Estimates, from a fitted model

Columns: ML-estimated melting point [K]; ML-estimated Debye temperature [K]
K₂Se₅ (potassium pentaselenide) | 623, 170
Cu8 Gd26 In9 (space group P4/mbm) | 1192, 190
CeSb3 | 1489, 210
RbGaF4 | 1039, 330
Ba1 Ge1 Hg3 I3 O12 | 956, 200
FeH₂ (iron dihydride) | 897, 640
EuPO3 | 1451, 350
CrGa2 | 1029, 330
SiCrPd | 1513, 370
Br6 Ce1 Rb3 | 942, 130
Bi3 Pr4 | 1895, 180
S2 Sm2 Sr1 (space group P-3m1) | 2037, 260
Mn2 Na1 O6 | 963, 380
Cs1 F15 Hg1 Li6 Pr2 | 933, 320
Al1 Lu2 | 1422, 230
Cr1 K1 O6 P2 | 1347, 430